Output of a DFT surrogate for materials that may not exist (not simulated directly)

the Cu host with Fe solute at T = 800 K was studied in ML-r2SCAN meta-GGA, where its free energy of segregation to grain boundaries equals -0.1 eV.
Within ML-r2SCAN meta-GGA, the Mo host with Li solute at T = 550 K is found to have a free energy of segregation to grain boundaries of -0.6 eV.
Hg in Cu at 850 K was studied in ML-r2SCAN meta-GGA, where its free energy of segregation to grain boundaries equals -0.5 eV.
Within ML-r2SCAN meta-GGA, the Rh host with Se solute at T = 600 K is found to have a free energy of segregation to grain boundaries of -1.1 eV.
Within ML-r2SCAN meta-GGA, the Ag host with Tc solute at T = 850 K is found to have a free energy of segregation to grain boundaries of 0.0 eV.
the Ta host with Tl solute at T = 500 K was studied in ML-r2SCAN meta-GGA, where its free energy of segregation to grain boundaries equals -0.5 eV.
Within ML-r2SCAN meta-GGA, the Pd host with Au solute at T = 550 K is found to have a free energy of segregation to grain boundaries of -0.2 eV.
the Ag host with O solute at T = 400 K was studied in ML-r2SCAN meta-GGA, where its free energy of segregation to grain boundaries equals -0.4 eV.